ML-r2SCAN+rVV10 predicts that Cs3K3Sn4Se2S9 (P-1) (remark: without LO-TO splitting) has a highest Γ-point phonon frequency of 382 cm⁻¹.
ML-DFT-r2SCAN gives orthorhombic Ta6Rh5Al (Cmmm, no. 65) a bulk modulus K of 243 GPa.
ML-DFT-r2SCAN predicts that cubic Sr2Ta2O7 (Fd-3m, no. 227) has a clamped-ion dielectric permittivity ε(∞) of 4.59.
ML-r2SCAN+U gives the (101) face of orthorhombic MgNiSnO4 (Imma, no. 74) a specific surface energy of 1.55 J/m^2.